# Properties predicted by machine learning for possibly hypothetical materials (not calculations)

| crystal | symmetry | case | functional | remark | result |
|---|---|---|---|---|---|
| amorphous Pb45Zr38Hf17 oxide | - | - | ML-r²SCAN with HSE06's shift | a learned potential made the glass; this method failed a lab check | predicted Eg (Tauc) 3.25 eV |
| Ni3(AsO4)2 | P21/c | (100) surface, from the bulk band edges | ML-HSE06 | - | E_vac − E_VBM 9.10 eV |
| Ga3AsTe2Se | Pmm2 | - | ML-r²SCAN+rVV10 | - | hole effective mass mh* 0.45 m_0 |
| CoCuPd2 (100) | C222_1 | - | ML-r2SCAN | - | S adsorption energy (r2SCAN) -1.79 eV |
| Co(0001) on Ga2O3(11−20) (corundum structure) | - | - | ML-r²SCAN+rVV10 with HSE06 band edges | - | φBn 0.89 eV |
| AlZn2Zr3N | Pmmn | - | ML-r2SCAN | - | intrinsic resistivity at 300 K 85 μΩ cm |
| amorphous P13Se75Te12 | - | - | ML-r²SCAN+rVV10 | a learned potential made the glass | Young's modulus (Y) 14.0 GPa |
| bilayer AlGaTe3 | - | - | ML-r²SCAN+rVV10 | this method failed a lab check | interlayer separation energy 0.241 J m⁻² |
| Ni3CrH4 | Pm-3m | - | ML-r2SCAN | - | modulus of rigidity 71 GPa |
| GaZn2GeI3 | Pmm2 | - | ML-PBEsol | - | modulus of rigidity 13.1 GPa |
| YCo(CN)6 | P63/mmc | C migration by the vacancy mechanism, charge: 2, path: the easiest | ML-r²SCAN on a learned potential's paths | - | diffusion barrier 1.15 eV |
| NiGa in contact with CdZnTe2 (110) | - | - | ML-r2SCAN | - | interface energy E_int 0.99 J m⁻² |
| WNb2La2BaO12 | C2/c | - | ML-HSE06 | - | predicted band gap 5.35 eV |
| BiGaO3/KTaO3, pseudomorphic on Ba0.5Sr0.5TiO3(001) | - | - | an ML model of a dielectric-dependent hybrid+SOC | this method failed a lab check | VBM of BiGaO3 relative to KTaO3 0.94 eV |
| a-In0.02Ge0.48Se0.5 | - | - | ML-r²SCAN+rVV10 | a learned potential made the glass | Young's modulus (Y) 30.8 GPa |
| ScAu2LuTe2S2 | Pmc2_1 | - | ML-r²SCANh | - | εs 17.3 |
| InMg16Ba2 | R3m | In–Mg antisite pair, charge: 0 | ML-r2SCAN | - | defect formation energy E_form of a closely spaced antisite pair -0.15 eV |
| Si0.65625Ge0.21875Sn0.125/SiGe (Ge content 75%), pseudomorphic on Mn0.75Sn0.25(001) | - | - | ML-HSE06+SOC | this method failed a lab check | CBM of Si0.25Ge0.75 relative to Si0.65625Ge0.21875Sn0.125 0.18 eV |
| amorphous SiO2/HfO2 with an oxide layer of 50% Sc and 50% Tm | - | - | ML-r2SCAN | a learned potential made the glass; this method failed a lab check; the HfO2 is largely crystalline | Vt shift -0.184 V |
| a-La0.9B0.1O1.5/4H-SiC heterojunction | - | - | ML-r²SCAN with hybrid band edges | a learned potential made the glass; this method failed a lab check | CBM of La0.9B0.1O1.5 relative to 4H-SiC 0.29 eV |
| β-(Al0.125Ga0.875)2O3/β-Al1.25In0.25Ga0.5O3, pseudomorphic on β-Al0.75In0.5Ga0.75O3(001) | - | - | an ML model of a dielectric-dependent hybrid+SOC | this method failed a lab check | CBM of β-Al1.25In0.25Ga0.5O3 relative to β-Al0.25Ga1.75O3 0.47 eV |
| AuAgCa2O4 | Cmce | - | ML-r2SCAN | - | electron effective mass m* 1.10 m_0 |
| amorphous Ta50Ni25Hf25 oxide | - | - | ML-r²SCAN with HSE06's shift | a learned potential made the glass; this method failed a lab check | predicted Eg (Tauc) 4.67 eV |
| MoO2 (100) covered by Zn (0001) | - | - | ML-r²SCAN+rVV10 | this method failed a lab check | work of separation (WoS) 0.87 J m⁻² |